Machine-learning estimates, not calculations

bixbyite Y2O3, complex of an Al_Y substitution and an extra, interstitial Co atom / estimated HSE06 / complex binding energy, Al_Y(0) + Co_i(+1) → Al_Y–Co_i(+1) 0.64 eV
4H-SiC, Mg on Si's site next to Sr on Si's site / estimated HSE06 / binding energy (positive if they attract) (Mg_Si(-2) + Sr_Si(-2) → Mg_Si–Sr_Si(-4)) -1.55 eV
α-GaN, Ga vacancy adjacent to one Na atom in place of a host Ga atom / estimated HSE06 / complex binding energy for total charge -4 -1.11 eV
cubic BAs (F-43m), Se_As-C_i complex / estimated HSE06 / fixed-charge binding energy for Se_As(-1) + C_i(0) → Se_As–C_i(-1) 0.87 eV
c-Si, Ag on Si's site next to Pt on Si's site / estimated HSE06 / energy released by the reaction Ag_Si(0) + Pt_Si(0) → Ag_Si–Pt_Si(0) 1.54 eV
MgO, vacancy-mediated Ti_Mg (V_Mg partner) in the -2 charge state, rock-salt / ML-predicted r2SCAN / rate-limiting migration barrier 2.44 eV
C (Fd-3m), Ag on the C site paired with an extra, interstitial Mn atom / ML-estimated HSE06 / binding energy of the pair in charge state 0 4.92 eV
polar orthorhombic HfO2 (Pca21), P on O's site next to Y on Hf's site / surrogate HSE06 / binding energy with the Fermi level at mid-gap -0.26 eV
ZnSe (F-43m), interstitial S diffusion, zinc-blende, charge 0 / ML-estimated r2SCAN / long-range migration barrier 0.61 eV
ZrSiO4 (I41/amd), nearest-neighbour pair of Zn on the Zr sublattice and In substituting for Zr / ML-predicted HSE06 (remark: shallow levels aren't counted) / -2/-3 thermodynamic level (from VBM) 1.63 eV
hafnon, HfSiO4, nearest-neighbor pair of a vacant Hf site and Ag replacing a Hf atom / ML-estimated HSE06 / binding energy at E_F = the conduction band's bottom -2.36 eV
TiSi2 (Fddd), tungsten migration by the vacancy mechanism, C54, on Si's site, paired with a vacancy of Si / ML-estimated r2SCAN / hopping barrier for long-range diffusion 2.14 eV
Ga2O3 (C2/m), +2 state of Hf on interstitial sites, β-phase / estimated r2SCAN / migration barrier 1.42 eV
CoSi2 (Fm-3m), Pd hopping via vacancies, fluorite-type, on Si's site, paired with a vacancy of Si / surrogate r2SCAN / migration energy 1.74 eV
Si2N2O (Cmc21), interstitially diffusing Mn with charge +2, orthorhombic / surrogate r2SCAN / migration barrier 0.48 eV
bulk 2H-MoS2, nearest-neighbour pair of Se on the S sublattice and Y on the Mo sublattice / surrogate HSE06 (remark: shallow levels aren't counted) / transition level below conduction band (-1/-2) 0.75 eV
LiTaO3 (R3c), vanadium migration by the interstitial mechanism, rhombohedral, charge +2 / estimated r²SCAN / migration barrier 2.22 eV
diamond-cubic Ge, complex of aluminum on the germanium site and a selenium atom occupying a germanium site / surrogate HSE06 / binding energy at E_F = the valence band's top 1 eV
monoclinic ZrO2, Be at a site normally held by Zr in the first coordination shell of a single Zn atom replacing Zr / ML-estimated HSE06 (remark: shallow levels aren't counted) / energy of the +1/0 transition above the valence band top 0.58 eV
α-quartz SiO2, Ba on the Si sublattice in the first coordination shell of the C_O substitutional defect / ML-predicted HSE06 (remark: shallow levels aren't counted) / transition level above valence band (+3/+2) 0.39 eV
ZnS, interstitial Sn, q = 0, zinc-blende / ML-estimated HSE06 / migration barrier 0.85 eV
2H-AlN, 1NN complex of a single Fe atom replacing Al with a single Mn atom replacing Al / estimated HSE06 (remark: shallow levels aren't counted) / 0/-1 ionization level above the VBM 2.24 eV
argutite (GeO2), Sb in place of one Ge atom next to a Ni interstitial / ML-HSE06 / binding energy with pair and constituents neutral 0.18 eV
cubic Sc2O3 (Ia-3), aluminum at a scandium site next to substitutional carbon on the oxygen sublattice / ML-HSE06 / binding energy of the pair in charge state 0 0.86 eV